README: all listed values are machine-learned estimates of what the stated method would give and should not be cited as calculations or measurements. Some random noise has been added.

In this work, the interstitial-to-cluster binding energy for a single Na interstitial bound to a vacancy whose nearest neighbours include three Si in germanium (remark: all defects neutral) at the ML-HSE06 level is 1.59 eV.
Question: For the first-neighbour pair formed by an extra Co atom between lattice sites and Mo occupying one Ge site in Ge, what is the association energy (energy released on pairing, with all species neutral) in ML-HSE06? Answer: 1.6 eV.
Note on substitutional Na on the Ge site with one C atom in an interstitial position as its nearest neighbour in SiGe (F-43m) (remark: all defects neutral): defect-pair binding energy with ML-HSE06 is about 3.42 eV.
With the ML-HSE06 functional, the neutral-pair binding energy for the nearest-neighbour pair of the Mn_Ge substitutional defect and Cu at an interstitial site in Ge (Fd-3m) works out to 1.7 eV.
Here the interstitial trapping energy for a vacant site bordered by two Sb in substitutional positions in Si after capturing interstitial O (remark: all defects neutral) is given by ML-HSE06 as 2.4 eV.
For a defect pair in SiGe with Na substituting for Ge next to a vacancy left by a missing Si atom, the ML-HSE06 neutral complex binding energy is 2.9 eV.
The ML-HSE06 data give the total binding energy (energy released on assembling the neutral cluster from isolated neutral defects) for a cluster of one In and one P substituted next to a vacancy in silicon as 3.9 eV.
